ML-DFT (r2SCAN) gives SrRh<sub>4</sub>B<sub>4</sub> in Cmmm, #65 a plasma frequency ω<sub>p</sub> of 3.5 eV.

ML-r2SCAN+rVV10 gives R-3c CaCO3(10-14) on F-43m BN(110) (remark: this method failed a lab check) a work of interfacial separation of 1.0 J m-2.

ML-DFT (r2SCAN) gives amorphous Ta<sub>32</sub>Te<sub>40</sub>Se<sub>28</sub> (remark: a learned potential made the glass) a static relative permittivity ε<sub>r</sub> of 19.

ML-hybrid DFT (HSE06) gives In on S's site in AgInS2 in I-42d (remark: further charges may be stable) a transition level ε(+/0) measured from the VBM of 1.3 eV.

ML-r2SCAN+rVV10 gives TlY<sub>3</sub>S<sub>5</sub> in C2/m, #12 a m<sub>e</sub>* of 0.9 m_e.

ML-DFT (r2SCAN) predicts that NdZnSbO in R-3m, #166 has a K<sub>0</sub> of 78 GPa.

ML-DFT (r2SCAN) gives Sr<sub>2</sub>Mg<sub>12</sub>Si<sub>7</sub> in P-6, #174 a G-modulus of 41 GPa.

ML-DFT (r2SCAN) predicts that LiScCuAl in Pmm2, #25 has a predicted energy gap of 0.0 eV.

ML-r2SCAN+rVV10 predicts that amorphous La40Y37Ge23 oxide (remark: a learned potential made the glass) has an elastic modulus of 89 GPa.

ML-HSE06+SOC gives the In<sub>0.6875</sub>Al<sub>0.125</sub>Ga<sub>0.1875</sub>As<sub>0.875</sub>Sb<sub>0.125</sub>/AlSb interface (substrate: CdS<sub>0.625</sub>Se<sub>0.375</sub>(110)) (remark: this method failed a lab check) a CBM of AlSb relative to In<sub>0.6875</sub>Al<sub>0.125</sub>Ga<sub>0.1875</sub>As<sub>0.875</sub>Sb<sub>0.125</sub> of 0.9 eV.

ML-DFT (r2SCAN) predicts that Sn<sub>9</sub>H<sub>20</sub>C<sub>9</sub>S<sub>4</sub>N<sub>8</sub> in P-1, #2 has an ε<sub>∞</sub> (r2SCAN) of 4.5.

ML-DFT (r2SCAN) gives K<sub>3</sub>DyV<sub>2</sub>O<sub>8</sub> in P-3m1, #164 (at T = 300 K) an isotopically pure lattice thermal conductivity of 1.0 W/mK.

ML-DFT (r2SCAN) gives TiTa<sub>5</sub>W<sub>4</sub> in P4/mmm, #123 a formation enthalpy of 0.0 eV per atom.

ML-DFT (r2SCAN) predicts that CsNdP<sub>2</sub>O<sub>7</sub> in P4/ncc, #130 has a G-modulus of 35 GPa.

ML-DFT (r2SCAN) gives Sr4LaMg5 in P4/mmm a direction-averaged coefficient of linear thermal expansion (CLTE) at 300 K of 19 ppm/K.

ML-DFT (r2SCAN) predicts that amorphous 32.9La<sub>2</sub>O<sub>3</sub>·63SiO<sub>2</sub>·4.1Al<sub>2</sub>O<sub>3</sub> (remark: a learned potential made the glass) has an energy of formation of -3.4 eV per atom.